{"formula": "film of Sc(0001) on WB(110) (α-MoB type)", "xc": "ML-r2SCAN+rVV10", "interlayer distance at the interface [Å]": 1.77}
{"formula": "Ba3U2RuO9", "sg": "P-3m1", "xc": "ML-r2SCAN+U shifted to the HSE06 gap", "birefringence at 589 nm": 0.156}
{"formula": "SmFe3(CO3)4", "sg": "R32", "xc": "ML-r2SCAN+U", "stiffness matrix element C11 [GPa]": 234}
{"formula": "monoclinic Cu4Co8V3Al8NbTi8", "sg": "#12", "xc": "ML-r²SCAN", "log-log slope of magnetic moment versus volume": 3.16}
{"formula": "Zr2Ru5GeB2", "sg": "P4/mbm", "xc": "ML-r²SCAN", "R(550 nm) [%]": 49.5}
{"formula": "tetragonal Cr12Si", "sg": "#139", "xc": "ML-r²SCAN", "interband contribution to ε_2 at 3 eV": 25.3}
{"formula": "tetragonal Bi34As4C", "sg": "#123", "xc": "ML-r2SCAN+rVV10", "F_vib including zero-point energy at 50 K [meV atom⁻¹]": 12.5}
{"formula": "cubic Ni8Fe12Mg3B6", "sg": "#225", "xc": "ML-r²SCAN", "interband contribution to ε_2 at 1.25 eV": 32.1}
{"formula": "tetragonal TaPa2LiO8", "sg": "#111", "case": "point defect N_O", "xc": "ML-HSE", "remark": "further charges may be stable", "transition level ε(0/-1) measured down from the CBM [eV]": 2.98}
{"formula": "orthorhombic Co2NbO3F2", "sg": "#62", "xc": "ML-r2SCAN+U and HSE06", "maximum polar-mode LO frequency ω_LO [cm^-1]": 817}
{"formula": "hexagonal GaAu4C2Sb", "sg": "#187", "xc": "ML-r²SCAN", "reflectance at the dip [%]": 51.9}
{"formula": "orthorhombic SnZnRb2O4", "sg": "#29", "xc": "ML-r2SCAN and HSE06", "n": 1.73}